Q: What does ML-r²SCAN+rVV10 give for the (0001) surface of FrNdSe2 (space group R-3m) (from the bulk band edges) (remark: 4f levels left out)?
A: The E_vac − E_VBM is 2.10 eV.

Task: estimate the ML-r2SCAN meta-GGA result for the (010) surface of ferric borate (space group Cmmm) (from the bulk band edges).
Answer: E_vac − E_VBM 7.64 eV

Q: What does ML-HSE06 hybrid DFT give for the (101̄1) surface of K₃Cr₂Br₉ (space group P6₃/mmc) (from the bulk band edges)?
A: The E_vac − E_VBM is 6.86 eV.

Q: What does ML-HSE06 hybrid DFT give for the (001) surface of lanthanum oxide bromide (space group P4/nmm) (from the bulk band edges)?
A: The E_vac − E_VBM is 7.87 eV.